Surrogate-model predictions

{"formula": "trigonal Er2O2Se(0001) on a SiO2(101) [P41212] substrate", "xc": "estimated r2SCAN+rVV10", "interface separation energy [J/m2]": 2.3}